{"compound": "a-Al2O3–TiO2–SiO2 (27.4 mol% Al2O3, 40.8 mol% TiO2, 31.8 mol% SiO2)", "method": "ML-r2SCAN", "remark": "a learned potential made the glass", "ΔEf [eV atom⁻¹]": -3.04}